Machine-learning estimates, not calculations

Pm-3n Nb3Pt(111)/Fm-3m Th(111); ML-predicted r2SCAN+rVV10; interface separation energy: 3.52 J/m2
P6/mmm ScB2(11-20)/Pm-3m TmAu(100); ML-predicted r2SCAN+rVV10; interface separation energy: 3.07 J/m2